Estimates, from a fitted model

For each compound: ML-estimated Debye temperature [K]; ML-estimated heat of formation [eV/atom]; ML-estimated volume per atom [Å³ per atom]
BiEuTeSeO = 174, -1.5, 24.8
Ni₄CoAs₂ = 348, -0.28, 12.23
Ru₂Ti = 372, -0.33, 14.60
Sr₀.₉₄Os₄As₁₁.₇₁₇₆P₀.₃₆₂₄ = 343, -0.36, 18.45
ZrTaW = 271, -0.10, 19.16
Ir₂Mn [P6₃/mmc] = 372, -0.21, 13.91
Cr₀.₅Ni₀.₅ = 523, 0.02, 11.46
YSbSe = 266, -1.5, 25.1